Properties predicted by machine learning for known or invented materials (not simulated directly).

crystal	symmetry	theory	result
zinc sulfate	F-43m	ML-GW (G0W0 from r2SCAN)	predicted band gap 8.5 eV
La5Ni4	C2/m	ML-r2SCAN, quasi-harmonic to first order	mean linear thermal expansion at 300 K by r2SCAN 12 10⁻⁶/K